RbSn<sub>2</sub>V<sub>3</sub>O<sub>12</sub> [#148], interstitial Rb (Rb<sub>i</sub>), growth conditions most conducive to defect formation by ML-r2SCAN with HSE06 band edges (remark: further charges may be stable) → energy of defect formation with the Fermi level at the gap centre -0.02 eV
interface of β-Al<sub>0.25</sub>In<sub>0.5</sub>Ga<sub>1.25</sub>O<sub>3</sub> with β-Ga<sub>0.5</sub>Al<sub>1.5</sub>O<sub>3</sub>, (001) orientation, at the in-plane lattice constant of β-Ga<sub>2</sub>O<sub>3</sub> by an ML model of a dielectric-dependent hybrid + SOC (remark: this method failed a lab check) → valence band offset ΔE<sub>v</sub> (positive if lower in β-Al<sub>1.5</sub>Ga<sub>0.5</sub>O<sub>3</sub>) 0.48 eV
Al<sub>2</sub>BiSe<sub>4</sub> [#126] by ML-DFT-r2SCAN (remark: without LO-TO splitting) → highest-frequency Γ mode without LO–TO splitting 435 cm⁻¹
TaZnAu<sub>4</sub>Mg<sub>2</sub> [#166] by ML-DFT-r2SCAN → predicted E<sub>gap</sub> 0.00 eV
TaN in contact with BeTe (001) by ML-DFT-r2SCAN → γ<sub>int</sub> -0.88 J m⁻²
CrSn<sub>2</sub>PbF<sub>8</sub> [#2] by ML-r2SCAN+U → bulk modulus B 30.0 GPa
RuMnFeAu [#99] by ML-DFT-r2SCAN → predicted E<sub>gap</sub> 0.00 eV
interface of CaSnO<sub>3</sub> with SrSnO<sub>3</sub>, (001) orientation, at the in-plane lattice constant of PrScO<sub>3</sub> by an ML model of a dielectric-dependent hybrid + SOC (remark: this method failed a lab check) → valence band offset ΔE<sub>v</sub> (positive if lower in SrSnO<sub>3</sub>) -0.05 eV
non-crystalline Si<sub>22.3</sub>Ba<sub>11.3</sub>La<sub>4.2</sub>O<sub>62.2</sub> by ML-r2SCAN with HSE06's shift (remark: a learned potential made the glass; this method failed a lab check) → predicted optical band gap E<sub>g</sub> from the Tauc plot 6.29 eV
non-crystalline Ba<sub>27.7</sub>Bi<sub>12.3</sub>Ta<sub>4</sub>O<sub>56</sub> by ML-DFT-r2SCAN (remark: a learned potential made the glass) → static relative permittivity 15.9
MnV5Fe2Ge3 [P1], Mn and V on each other's sites, charge: 0 by ML-DFT-r2SCAN → total energy change on exchanging the positions of two nearby atoms -0.08 eV
YBiLi<sub>2</sub>O<sub>4</sub> [#10] by ML-DFT-r2SCAN → electron effective mass m* 0.52 mₑ
NaAs [#19], neutral vacancy on the As sublattice (VAs), As-rich limit by ML-DFT-r2SCAN → energy of formation 1.53 eV
Al<sub>2</sub>Ta<sub>4</sub>C [#55] by ML-DFT-r2SCAN → predicted E<sub>gap</sub> 0.00 eV
amorphous Si72As28 oxide by ML-r2SCAN with HSE06's shift (remark: a learned potential made the glass; this method failed a lab check) → predicted optical band gap E<sub>g</sub> from the Tauc plot 5.81 eV
Ba2Sr3Zn2In2Cu [P-3m1], (10-10) surface by ML-DFT-r2SCAN → work function Φ 2.33 eV
SiIrSbTeS2 [P21], neutral Te vacancy, Te-rich by ML-r2SCAN+rVV10 → energy of formation 3.00 eV
Pd<sub>3</sub>Ir<sub>5</sub>SnCu<sub>3</sub>Sc<sub>4</sub> [#8] by ML-DFT-r2SCAN → bulk modulus B 183 GPa
WVNa<sub>5</sub>S<sub>8</sub> [#81], vacancy on the vanadium sublattice (v<sub>V</sub>), growth conditions most conducive to defect formation by ML-r2SCAN+rVV10 with HSE06 band edges (remark: further charges may be stable) → energy of defect formation with the Fermi level at the gap centre 1.61 eV
non-crystalline Si<sub>25.7</sub>In<sub>12.1</sub>O<sub>47.9</sub>N<sub>14.3</sub> by ML-r2SCAN+rVV10 (remark: a learned potential made the glass) → dens. 3.93 g cm⁻³
Hg2Hf7O16 [R-3] by ML-DFT-r2SCAN → electron effective mass m* 0.84 mₑ
TaScO<sub>4</sub> [#13] by ML-r2SCAN, quasi-harmonic to first order → direction-averaged linear expansion coefficient α<sub>L</sub>(300 K) computed with the r2SCAN functional 4.3 ppm/K
PbSnCo<sub>2</sub>F<sub>14</sub> [#74], (001) facet by ML-r2SCAN+U+rVV10 → ionization potential 9.88 eV
Sr4P6O19 [P-1] by ML-DFT-r2SCAN → modulus of elasticity in shear 30.9 GPa
single-layer α-In<sub>2</sub>Se<sub>3</sub> (octahedral In down) on a TiN (100) electrode by ML-r2SCAN+rVV10 → energy per unit area to separate the interface into unrelaxed slabs 1.04 J m⁻²
non-crystalline Si<sub>31.7</sub>Y<sub>3.1</sub>O<sub>59.3</sub>N<sub>5.9</sub> by ML-DFT-r2SCAN (remark: a learned potential made the glass) → formation energy -2.77 eV per atom
LiTlI4 [P21/c], (021) surface by ML-r2SCAN+rVV10 → ionization potential 6.56 eV
HfPd on an a-HfO<sub>2</sub> substrate by ML-DFT-r2SCAN (remark: a learned potential made the glass) → work per unit area to separate the interface without relaxation 3.28 J m⁻²
Nb<sub>3</sub>TaC<sub>4</sub> [#221], C–Ta antisite pair, charge: 0 by ML-DFT-r2SCAN → total energy change on exchanging the positions of two nearby atoms 13.08 eV
Pd(111) on SrO-ended SrTiO3(001) (cubic perovskite structure) by ML-r2SCAN+rVV10 with HSE06 band edges → Schottky barrier height for electrons 1.75 eV
Zr<sub>2</sub>Si in contact with Cd<sub>2</sub>SeTe (001) by ML-DFT-r2SCAN → γ<sub>int</sub> -0.01 J m⁻²
Ga<sub>2</sub>BaO<sub>4</sub> [#182] by ML-r2SCAN0 → heat of formation -2.48 eV per atom